Estimates for ideal, clean interfaces

With ML-estimated r2SCAN+rVV10, we obtain for cubic CdF$_{2}$(111) covered by cubic GaP(111)B an interfacial work of separation of 0.85 J/m^2.
With ML-estimated r2SCAN+rVV10, we obtain for GaSe(0001) (P6$_{3}$/mmc) covered by bcc Ta(110) (remark: this method failed a lab check: work of separation) an interfacial work of separation of 1.71 J/m^2.